formula & functional & remark & ρ [g/cm3] \\
\hline
amorphous silicon niobium oxynitride (Nb/(Si+Nb) = 0.07, N/(N+O) = 0.39) & ML-r²SCAN+rVV10 & a learned potential made the glass & 2.85 \\
a-Ge$_{0.15}$As$_{0.22}$Te$_{0.33}$Se$_{0.3}$ & ML-r²SCAN+rVV10 & a learned potential made the glass & 4.85 \\
a-Si$_{0.36}$Ge$_{0.31}$W$_{0.26}$Zr$_{0.07}$O$_{2.26}$ & ML-r²SCAN+rVV10 & a learned potential made the glass & 3.82 \\
amorphous Pt41Hf31Al18Ta10 oxynitride with 40% N & ML-r²SCAN+rVV10 & a learned potential made the glass & 8.99 \\
a-In$_{0.35}$Te$_{0.17}$Se$_{0.48}$ & ML-r²SCAN+rVV10 & a learned potential made the glass & 5.56 \\
a-Zr$_{0.58}$Y$_{0.24}$Lu$_{0.18}$O$_{1.79}$ & ML-r²SCAN+rVV10 & a learned potential made the glass & 6.08 \\
amorphous silicon hafnium oxynitride (Hf/(Si+Hf) = 0.45, N/(N+O) = 0.37) & ML-r²SCAN+rVV10 & a learned potential made the glass & 5.99 \\
a-P$_{0.1}$Se$_{0.19}$S$_{0.71}$ & ML-r²SCAN+rVV10 & a learned potential made the glass & 2.42 \\
a-Al$_{0.53}$Ti$_{0.28}$La$_{0.19}$O$_{1.64}$ & ML-r²SCAN+rVV10 & a learned potential made the glass & 4.15 \\
a-Sn$_{0.85}$Ga$_{0.15}$O$_{1.93}$ & ML-r²SCAN+rVV10 & a learned potential made the glass & 6.44 \\
amorphous W$_{0.56}$Al$_{0.19}$Si$_{0.25}$ alloy & ML-r²SCAN & a learned potential made the glass & 12.57 \\
amorphous Al56La44 oxynitride with 42% N & ML-r²SCAN+rVV10 & a learned potential made the glass & 4.88 \\
a-W$_{0.44}$Hf$_{0.3}$Si$_{0.26}$O$_{2.44}$ & ML-r²SCAN+rVV10 & a learned potential made the glass & 5.44 \\
a-Al$_{0.58}$Y$_{0.26}$Si$_{0.16}$O$_{1.58}$ & ML-r²SCAN+rVV10 & a learned potential made the glass & 3.62 \\
a-Si$_{0.52}$B$_{0.33}$Al$_{0.15}$O$_{1.76}$ & ML-r²SCAN+rVV10 & a learned potential made the glass & 2.14 \\
a-Ag$_{0.22}$As$_{0.34}$Se$_{0.44}$ & ML-r²SCAN+rVV10 & a learned potential made the glass & 5.69 \\